Surrogate-model predictions

Crystal & Method & Remark & Work of separation [J/m^2] \\
\hline
Fm-3m PrH2(110) on R-3m PdCoO2(01-12) & surrogate r²SCAN+rVV10 & - & 2.3 \\
Cc Cu2SiSe3(010) on Cmcm Gd3NbO7(111) & surrogate r²SCAN+rVV10 & - & 1.18 \\
cubic PbTe(100) on an anti-Ruddlesden–Popper Ca$_{4}$Bi$_{2}$O(001) substrate & surrogate r²SCAN+rVV10 & - & 0.86 \\
wurtzite-derived Zn$_{2}$PN$_{3}$(100) on an orthorhombic SrCaSi(001) substrate & surrogate r²SCAN+rVV10 & - & 1.46 \\
Pm-3n V3Sb(100) on Fm-3m TbN(100) & surrogate r²SCAN+rVV10 & this method failed a lab check: work of separation & 2.92 \\
Ca-terminated orthorhombic perovskite-type CaTiO$_{3}$(010)/Al(111) interface & surrogate r²SCAN+rVV10 & this method failed a lab check: a work of adhesion's change between two substrates & 1.12 \\
CsCl-type SmRh(110) on a cubic SiC$_{2}$N$_{4}$(110) substrate & surrogate r²SCAN+rVV10 & this method failed a lab check: work of separation & 1.15 \\
hexagonal CaAgAs(10-10) on a tetragonal PrOBr(001) substrate & surrogate r²SCAN+rVV10 & - & 0.46 \\
Al-terminated 211 MAX-type V$_{2}$AlC(0001)/Cu$_{3}$Au(111) interface & surrogate r²SCAN+rVV10 & this method has passed no lab check, and failed one on pairs that react & 3.18 \\
P-3m1 SrMg2Sb2(10-11) on F-43m ScPtSb(100) & surrogate r²SCAN+rVV10 & - & 1.15 \\
β-TeO$_{3}$(10-11) on a trigonal BeF$_{2}$(10-10) substrate & surrogate r²SCAN+rVV10 & - & 1.29 \\
orthorhombic ScAlN$_{2}$(100) [wurtzite (11-20)] on a trigonal SrSb$_{2}$O$_{6}$(10-11) substrate & surrogate r²SCAN+rVV10 & - & 1.61 \\
Pm-3m HfIr3(111) on P4/mmm TiAl(101) & surrogate r²SCAN+rVV10 & - & 5.5 \\
Cmc21 MoP2(010) on P63/mmc Tl(10-10) & surrogate r²SCAN+rVV10 & - & 1.09 \\
cubic NbO(110) on a cubic HoTe(100) substrate & surrogate r²SCAN+rVV10 & - & 1.55 \\
tetragonal FeNi(100) on an α-V$_{2}$C(110) substrate & surrogate r²SCAN+rVV10 & - & 4.68 \\
bcc Li(111) on a hexagonal Hf(0001) substrate & surrogate r²SCAN+rVV10 & - & 1.84 \\
tetragonal CuAu(110) on a tetragonal NbP(001) substrate & surrogate r²SCAN+rVV10 & - & 3.64 \\
tetragonal Mo$_{2}$B(001) on a cubic TmMg(110) substrate & surrogate r²SCAN+rVV10 & - & 3.52 \\
β-Ag$_{2}$MoO$_{4}$(110) on a monoclinic LaTaO$_{4}$(100) substrate & surrogate r²SCAN+rVV10 & - & 0.97 \\
hexagonal Pd$_{2}$Si(11-21) on a body-centered tetragonal In(101) substrate & surrogate r²SCAN+rVV10 & - & 1.85 \\
hexagonal Zn(0001) on a cubic BaZrO$_{3}$(100) substrate & surrogate r²SCAN+rVV10 & this method failed a lab check: work of separation & 0.82 \\
cubic LiZn(100) on a tetragonal BiOCl(001) substrate & surrogate r²SCAN+rVV10 & this method failed a lab check: work of separation & 0.51 \\
β-Mo$_{2}$N(001) on a cubic La(110) substrate & surrogate r²SCAN+rVV10 & - & 2.62 \\